Within ML-r2SCAN, TiTa₂Rh₃ [Cmmm] is found to have a shear modulus of 73 GPa.
ScZr₂Al₃ [Fmmm] was studied in ML-r2SCAN, where its shear modulus equals 70 GPa.
Within ML-r2SCAN, Y2Rh2Ag [P4/mbm] is found to have a shear modulus of 31 GPa.
Within ML-r2SCAN, Hf₂Cu₃ [I4/mmm] is found to have a shear modulus of 50 GPa.
Within ML-PBEsol, CaC₆ [Pm3̄m] is found to have a shear modulus of 101 GPa.
Sr3TiMoO7 [Imm2] was studied in ML-r2SCAN+U, where its shear modulus equals 86 GPa.
Within ML-r2SCAN, HfZrSbAs [P-6m2] is found to have a shear modulus of 65 GPa.
Gd₂₄AuGa₇O₄₈ [Cm] was studied in ML-r2SCAN, where its shear modulus equals 56 GPa.
Within ML-r2SCAN+U, BiVTeO₆ [P2₁/c] is found to have a shear modulus of 34 GPa.
Within ML-r2SCAN, Sm3MnAg3Bi6As [P4/nmm] is found to have a shear modulus of 25 GPa.
Within ML-r2SCAN+rVV10, La₄Cu₇Sb₈Au [Cmcm] is found to have a shear modulus of 39 GPa.
Au₂Zn₅Pt₃ [P4mm] was studied in ML-r2SCAN, where its shear modulus equals 42 GPa.
Within ML-r2SCAN, BaCuTiSe₃ [Cmcm] is found to have a shear modulus of 32 GPa.
Within ML-r2SCAN, Ca₂InSn [Amm2] is found to have a shear modulus of 28 GPa.
CaZnSiO₄ [Pnma] was studied in ML-r2SCAN+U, where its shear modulus equals 48 GPa.
Within ML-r2SCAN, Sr₂MgO₆ [P1̄] is found to have a shear modulus of 41 GPa.